Surrogate-model predictions

ML-estimated r2SCAN+rVV10 predicts that a Ta4AlC3(0001) [P6_3/mmc]/tungsten disilicide (001) [I4/mmm] stack has a work of separation of 4.52 J/m².